Estimated by a model fitted to DFT

1. R3̄ La₄Ti₃O₁₂ (101̄4) on a P4/nmm calcium hydride chloride (001) substrate: ML-estimated r2SCAN+rVV10 work of separation W_sep 0.39 J/m2
2. Fm3̄m praseodymium dihydride (111) on a C2/m magnesium molybdate (110) substrate: ML-estimated r2SCAN+rVV10 (remark: this method failed a lab check: work of separation) work of separation W_sep 1.01 J/m2
3. P4/nmm lanthanum copper oxyselenide (102) on a Pm3̄m cesium lead bromide (100) substrate: ML-estimated r2SCAN+rVV10 work of separation W_sep 0.72 J/m2
4. P6₃/mmc ruthenium (101̄1) on a Cmc2₁ molybdenum diphosphide (021) substrate: ML-estimated r2SCAN+rVV10 work of separation W_sep 4.08 J/m2
5. R3̄m LiPb (101̄1) on a R3̄ barium hexafluorostannate (011̄2) substrate: ML-estimated r2SCAN+rVV10 (remark: this method failed a lab check: work of separation) work of separation W_sep 0.94 J/m2
6. Fm3̄m gold (100) on a P4/nmm CuMnAs (001) substrate: ML-estimated r2SCAN+rVV10 work of separation W_sep 3.06 J/m2
7. Fm3̄m palladium (111) on a P6₃/mmc potassium antimonide (101̄1) substrate: ML-estimated r2SCAN+rVV10 (remark: this method failed a lab check: work of separation) work of separation W_sep 1.52 J/m2
8. I41md TaP(001) on Fm-3m ScSe(100): ML-estimated r2SCAN+rVV10 work of separation W_sep 2.11 J/m2
9. P6̄m2 molybdenum phosphide (101̄1) on a Cmmm BiTi₈O₇ (010) substrate: ML-estimated r2SCAN+rVV10 work of separation W_sep 2.69 J/m2
10. Im3̄m tantalum (110) on a P6₃mc gallium nitride (112̄0) substrate: ML-estimated r2SCAN+rVV10 (remark: this method failed a lab check: work of separation) work of separation W_sep 3.22 J/m2
11. Fm3̄m gold (110) on a R3̄m molybdenum diboride (101̄4) substrate: ML-estimated r2SCAN+rVV10 work of separation W_sep 2.5 J/m2
12. Im-3m Li(110) on P21/c NdSe2(100): ML-estimated r2SCAN+rVV10 (remark: this method failed a lab check: work of separation) work of separation W_sep 1.34 J/m2
13. Cmcm titanium disilicide (001) on an Im3̄m lithium (110) substrate: ML-estimated r2SCAN+rVV10 work of separation W_sep 1.85 J/m2
14. I4/mmm hafnium dihydride (112) on a P3̄m1 SrMg₂Bi₂ (0001) substrate: ML-estimated r2SCAN+rVV10 (remark: this method failed a lab check: work of separation) work of separation W_sep 1.36 J/m2
15. R32 nickel subsulfide (011̄2) on a Fm3̄m rubidium hexachloroplumbate (110) substrate: ML-estimated r2SCAN+rVV10 (remark: this method failed a lab check: work of separation) work of separation W_sep 0.91 J/m2
16. P6₃/mmc vanadium phosphide (101̄0) on a Pm3̄m cesium lead fluoride (110) substrate: ML-estimated r2SCAN+rVV10 (remark: this method failed a lab check: work of separation) work of separation W_sep 0.62 J/m2
17. Fm3̄m Co₂FeSi (110) on an I4₁/amd yttrium disilicide (103) substrate: ML-estimated r2SCAN+rVV10 work of separation W_sep 2.91 J/m2
18. I4/m Nb4N5(001) on Fm-3m MgO(100): ML-estimated r2SCAN+rVV10 (remark: this method failed a lab check: work of separation) work of separation W_sep 0.76 J/m2
19. Fm3̄m cobalt (110) on a P4₂/mnm molybdenum dioxide (100) substrate: ML-estimated r2SCAN+rVV10 work of separation W_sep 1.85 J/m2
20. P63/mmc Co(10-10) on Fm-3m NaCl(100): ML-estimated r2SCAN+rVV10 (remark: this method failed a lab check: work of separation) work of separation W_sep 0.84 J/m2
21. P4/mbm Nb₃B₂ (100) on a Pnma ZrPtGe (001) substrate: ML-estimated r2SCAN+rVV10 work of separation W_sep 3.89 J/m2
22. Fm3̄m zirconium nitride (100) on an Ia3̄ holmium oxide (100) substrate: ML-estimated r2SCAN+rVV10 (remark: this method failed a lab check: work of separation) work of separation W_sep 1.48 J/m2
23. R-3 In6WO12(0001) on P63/mmc WS2(0001): ML-estimated r2SCAN+rVV10 work of separation W_sep 0.35 J/m2
24. Pbam Ru₅Si₃ (010) on a C2/m Pt₃Si (111̄) substrate: ML-estimated r2SCAN+rVV10 work of separation W_sep 3.94 J/m2